| Crystal | Functional | Remark | Electron barrier from the first layer into the second [eV] |
|---|---|---|---|
| In0.5Ga0.5As0.5Sb0.5/In0.5Al0.3125Ga0.1875As, coherently strained to (001)-oriented InP | ML-HSE06+SOC | this method failed a lab check | -0.01 |
| CdMgTe (Cd fraction 0.6875)/Cd0.0625Mg0.9375Se0.375Te0.625, coherently strained to (001)-oriented CdTe | ML-HSE06+SOC | this method failed a lab check | 0.34 |
| AlAs0.8125P0.1875/GaSb on InAs(001) | ML-HSE06+SOC | this method failed a lab check | 0.34 |
| AlGaAs (Al fraction 0.25)/AlAsSb (Sb fraction 0.4375), coherently strained to (001)-oriented InP | ML-HSE06+SOC | this method failed a lab check | 0.41 |